Estimates only: a machine-learned model predicted what each named method would give, and no value below is a calculation or measurement. Some random noise has been added.

Using estimated HSE06, we find that the total complex binding energy (summed formation energies of the neutral constituents minus that of the neutral cluster) for a single Bi2NV defect in germanium is about 5.0 eV.
The estimated r2SCAN result for the relaxed work of separation (impurity left on the energetically preferred surface) of the Cu(111)/In2O3(01-12) (corundum structure) junction incorporating N at 9.4 atoms per nm² (remark: not checked against measurements) is about 0.04 J/m2.
The estimated r2SCAN+rVV10 impurity-modified work of separation for the Ta(110)/δ-MoN-type MoN(10-10) boundary decorated with 3.1 atoms of B per square nanometre (remark: this method has passed no lab check, and failed one on pairs that react) is about 4.58 J/m2.
Method: estimated HSE06; property: binding energy (cost of moving the two defects far apart, all species neutral); structure: Ru substituting for Si paired with La substituting for Si at nearest-neighbour distance in Si (Fd-3m); value: 1.70 eV.
If you need the interfacial work of separation (both surfaces relaxed, impurity retained by the one that binds it more strongly) for Nb(110) on Ta2B(101) (CuAl2 structure) with Si at 0.42 monolayer coverage where the two meet (remark: this method has passed no lab check, and failed one on pairs that react), estimated r2SCAN+rVV10 gives 4.1 J/m².
The complex binding energy (sum of the two neutral formation energies minus that of the neutral pair) obtained with estimated HSE06 for Hf0.5Zr0.5O2 in hafnia's polar orthorhombic form, with Hf and Zr in alternate (001) planes with Au on the Zr sublattice sitting right next to Mg at a site normally held by Hf is 0.56 eV.
For the segregation energy (energy change on moving the dopant from inside the semiconductor to its most stable interface site) for the Be-on-Si substitution at the interface that SiGe(001) forms with Ni2Si (Co2Si type) (remark: an idealized interface), the estimated r2SCAN value is about -1.01 eV.
In the case of Bi(0001) bonded to WO3(-101) (monoclinic tungsten trioxide structure) with 2.6e14 O atoms per square centimetre in between (remark: not checked against measurements), the relaxed adhesion energy (work per area to split the interface, minimized over which surface keeps the impurity) from estimated r2SCAN is 0.2 J/m².
Our estimated HSE06 estimate of the defect-pair binding energy for a defect pair in SiGe (F-43m) with Re substituting for Si next to Ta on the Si sublattice (remark: all defects neutral) is about 2.19 eV.
The estimated HSE06 functional places the pair binding energy (neutral charge states, negative if unbound) for a complex of an adsorbed Au atom and Na substituting for W at nearest-neighbour separation in monolayer WSe2 at 1.7 eV.
Evaluating the separation energy per unit area (after relaxation, impurity kept on the side that minimizes the energy) for the interface between In(101) and ScB2(10-11) (aluminium diboride structure) containing 2.4 atoms/nm² of Si (remark: this method has passed no lab check, and failed one on pairs that react) with estimated r2SCAN+rVV10 gives 1.3 J/m².
Evaluating the complex binding energy (sum of the two neutral formation energies minus that of the neutral pair) for the 1NN complex of a single Cd atom replacing Si with substitutional vanadium on the Si site in silicon with estimated HSE06 gives about 1.0 eV.
The work of adhesion (energy per area to part the interface into relaxed surfaces, leaving the impurity where the energy is lower) for the Ir(111)/In2O3(0001) (corundum structure) stack with S at a coverage of 0.85 ML between the layers (remark: this method failed a lab check: a work of adhesion's change between two substrates), according to estimated r2SCAN+rVV10, is about 0.6 J/m2.
When the Cl_i defect as a nearest neighbour of Cl at an interstitial site in AlAs (F-43m) is treated with estimated HSE06, the pair binding energy (energy of the isolated neutral defects minus that of the neutral pair) is 1.4 eV.
